Predictions of a model fitted to DFT (not first-principles results):

Hf12AlGaCuIr (P31m)
functional: ML-r2SCAN meta-GGA
cohesive energy with spin-orbit coupling: 5.89 eV/atom

orthorhombic Sc₉Cu₆W (Imm2)
functional: ML-r2SCAN meta-GGA
colour CIELAB (L*): 76.4